Estimates for ideal, clean interfaces

Crystal	Theory	Remark	Work of separation per unit area [J/m²]
P42/nmc ZrO2(100) on F-43m TiPtGe(110)	ML-predicted r²SCAN+rVV10	-	2.07
NdN(100) on an AlN(10-10) substrate	ML-predicted r²SCAN+rVV10	-	1.44
VNi<sub>3</sub>(001) on a Mo<sub>2</sub>B(001) substrate	ML-predicted r²SCAN+rVV10	-	5.95
IrGe(101) on a Ru(0001) substrate	ML-predicted r²SCAN+rVV10	-	3.99
Mo<sub>3</sub>Si(111) on a Sn(101) substrate	ML-predicted r²SCAN+rVV10	-	3.12
BiPO<sub>4</sub>(10-10) on a TiO<sub>2</sub>(100) (P4<sub>2</sub>/mnm) substrate	ML-predicted r²SCAN+rVV10	-	0.83
I4/mcm Ta2Si(101) on Pnnm Ti2Se(100)	ML-predicted r²SCAN+rVV10	-	3.29
CaSO<sub>4</sub>(001) on a Rb<sub>2</sub>PtS<sub>2</sub>(011) substrate	ML-predicted r²SCAN+rVV10	-	0.37
TiSi<sub>2</sub>(021) (Cmcm) on a cubic ZrO<sub>2</sub>(110) substrate	ML-predicted r²SCAN+rVV10	this method failed a lab check: work of separation	1.13
TiSi(210) on a KAlF<sub>4</sub>(001) substrate	ML-predicted r²SCAN+rVV10	this method failed a lab check: work of separation	0.23
K(100) on an YH<sub>2</sub>(110) substrate	ML-predicted r²SCAN+rVV10	-	0.64
I4/mcm W5Si3(101) on Fm-3m Pb(100)	ML-predicted r²SCAN+rVV10	-	1.95